compound & theory & barrier height for holes going from SrBi₂Ta₂O₉ to Ge₃N₄ [eV] \\
\hline
orthorhombic strontium bismuth tantalate (110)/α-Ge₃N₄(101̄0) interface & ML-r2SCAN+rVV10 with HSE06 band edges & -1.3 \\